Mn5Sn7 in I4mm, (112) surface by ML-r2SCAN → E_vac − EF 4.22 eV
calcium metagermanate (CaGeO3) in Pnma, Li interstitial defect by ML-r²SCAN with HSE06 band edges (remark: further charges may be stable) → (+/0) charge transition level above the VBM 3.87 eV